ML estimates for real and hypothetical materials (not calculations)

formula & space group & theory & elastic tensor component C$_{11}$ [GPa] \\
\hline
Fe4WRu5 & P4/mmm & ML-r2SCAN meta-GGA & 378 \\